Formula	Functional	Remark	Result
amorphous Se26Sb22S52	ML-r2SCAN+D3	a learned potential made the glass	estimated band gap Eg excluding band-tail states 1.36 eV
melt-quenched amorphous Y0.48Ge0.42Mg0.1O1.66	ML-HSE06	a learned potential made the glass	estimated Eg (with band tails) 4.91 eV
amorphous Ge41Si11S48	ML-r2SCAN+D3	a learned potential made the glass	estimated band gap Eg excluding band-tail states 1.67 eV
melt-quenched amorphous Ge0.24As0.53Sb0.16Te0.07	ML-r2SCAN+D3	a learned potential made the glass	estimated band gap Eg excluding band-tail states 1.15 eV
melt-quenched amorphous Si0.11Sb0.05Te0.74S0.1	ML-HSE06	a learned potential made the glass	estimated band gap Eg excluding band-tail states 1.39 eV
melt-quenched amorphous Al0.68Si0.22Y0.1O1.61	ML-r²SCAN	a learned potential made the glass	estimated Eg (with band tails) 4.37 eV
melt-quenched amorphous La0.47Al0.41Si0.12O1.56	ML-r²SCAN	a learned potential made the glass	estimated Eg (with band tails) 4.20 eV
amorphous As55Sr45 oxide	ML-HSE06	a learned potential made the glass	estimated Eg (with band tails) 4.61 eV
melt-quenched amorphous germanium zinc oxynitride (Zn/(Ge+Zn) = 0.13, N/(N+O) = 0.32)	ML-r²SCAN	a learned potential made the glass	estimated Eg (with band tails) 2.52 eV
melt-quenched amorphous Al0.46Si0.33Sc0.21O1.66	ML-HSE06	a learned potential made the glass	estimated Eg (with band tails) 5.55 eV
amorphous As94Sc6 oxynitride with 33% N	ML-HSE06	a learned potential made the glass	estimated Eg (with band tails) 3.25 eV
melt-quenched amorphous Al0.12Te0.35Se0.53	ML-HSE06	a learned potential made the glass	estimated band gap Eg excluding band-tail states 1.51 eV
amorphous As91Y9 oxynitride with 40% N	ML-HSE06	a learned potential made the glass	estimated Eg (with band tails) 3.23 eV
melt-quenched amorphous Si0.49Sb0.04Te0.26Se0.21	ML-HSE06	a learned potential made the glass	estimated band gap Eg excluding band-tail states 1.91 eV
melt-quenched amorphous silicon tantalum aluminum oxynitride (Ta/(Si+Ta+Al) = 0.27, Al/(Si+Ta+Al) = 0.1, N/(N+O) = 0.35)	ML-r²SCAN	a learned potential made the glass	estimated Eg (with band tails) 2.48 eV
amorphous Ge92Sc8 oxynitride with 32% N	ML-r²SCAN	a learned potential made the glass	estimated Eg (with band tails) 2.63 eV
amorphous Al51Si49 oxynitride with 27% N	ML-HSE06	a learned potential made the glass	estimated Eg (with band tails) 4.48 eV
melt-quenched amorphous silicon strontium aluminum oxynitride (Sr/(Si+Sr+Al) = 0.17, Al/(Si+Sr+Al) = 0.15, N/(N+O) = 0.3)	ML-HSE06	a learned potential made the glass	estimated Eg (with band tails) 4.46 eV
melt-quenched amorphous Ge0.23As0.14Te0.63	ML-HSE06	a learned potential made the glass	estimated band gap Eg excluding band-tail states 1.30 eV
melt-quenched amorphous Si0.1Te0.08Se0.82	ML-HSE06	a learned potential made the glass	estimated band gap Eg excluding band-tail states 2.12 eV
amorphous Sr45Si42Tc13 oxynitride with 39% N	ML-r²SCAN	a learned potential made the glass	estimated Eg (with band tails) 2.31 eV
amorphous Si31Se44Ge25	ML-r2SCAN+D3	a learned potential made the glass	estimated band gap Eg excluding band-tail states 1.63 eV
melt-quenched amorphous Sr0.38Al0.33Si0.18Ti0.11O1.46	ML-HSE06	a learned potential made the glass	estimated Eg (with band tails) 4.96 eV
melt-quenched amorphous Ga0.32Te0.08Se0.4S0.2	ML-r2SCAN+D3	a learned potential made the glass	estimated band gap Eg excluding band-tail states 1.62 eV